# Properties predicted by machine learning for real and hypothetical materials (not simulated directly)

[ML-r2SCAN+rVV10] amorphous Al73Ta15Zn12 oxide (remark: a learned potential made the glass): ΔE_f = -3.04 eV atom⁻¹
[ML-r²SCAN] amorphous Ta45B44N6Nb5 (remark: a learned potential made the glass): ΔE_f = -0.44 eV atom⁻¹
[ML-r2SCAN+rVV10] Si18.7Al13.2Sr10.6O36.8N20.7 glass (remark: a learned potential made the glass): ΔE_f = -2.45 eV atom⁻¹
[ML-r2SCAN+rVV10] Si19.3Hf14O66.7 glass (remark: a learned potential made the glass): ΔE_f = -3.23 eV atom⁻¹
[ML-r2SCAN+rVV10] Si20.5Al8.3Ti5.9O65.3 glass (remark: a learned potential made the glass): ΔE_f = -3.04 eV atom⁻¹
[ML-r2SCAN+rVV10] Al32.2B6.4Si1.6O56.7N3 glass (remark: a learned potential made the glass): ΔE_f = -2.99 eV atom⁻¹
[ML-r2SCAN+rVV10] non-crystalline indium-germanium-silicon (71 at.% In, 13 at.% Ge and 16 at.% Si) (remark: a learned potential made the glass): ΔE_f = 0.13 eV atom⁻¹
[ML-r2SCAN+rVV10] amorphous Si55N33H12 at 2.165 g/cm³ (remark: a learned potential made the glass): ΔE_f = -0.45 eV atom⁻¹
[ML-r2SCAN+rVV10] Al22.1Ta10.9Mg3.3O63.7 glass (remark: a learned potential made the glass): ΔE_f = -3.13 eV atom⁻¹
[ML-r2SCAN+rVV10] amorphous Sb15Te7Ge3Se75 (remark: a learned potential made the glass): ΔE_f = -0.02 eV atom⁻¹
[ML-r2SCAN+rVV10] Ga19.2B13.8K11.6O55.4 glass (remark: a learned potential made the glass): ΔE_f = -2.25 eV atom⁻¹
[ML-r2SCAN+rVV10] germanium-antimony-selenium glass (8 at.% Ge, 8 at.% Sb and 84 at.% Se) (remark: a learned potential made the glass): ΔE_f = -0.02 eV atom⁻¹
[ML-r2SCAN+rVV10] silicon-tellurium-sulfur glass (23 at.% Si, 46 at.% Te and 31 at.% S) (remark: a learned potential made the glass): ΔE_f = -0.25 eV atom⁻¹
[ML-r2SCAN+rVV10] amorphous Sb26Si22Se52 (remark: a learned potential made the glass): ΔE_f = -0.24 eV atom⁻¹
[ML-r2SCAN+rVV10] Y33.1P4.9O62 glass (remark: a learned potential made the glass): ΔE_f = -3.70 eV atom⁻¹
[ML-r2SCAN+rVV10] magnesium-silicon-antimony glass (8 at.% Mg, 73 at.% Si and 19 at.% Sb) (remark: a learned potential made the glass): ΔE_f = 0.15 eV atom⁻¹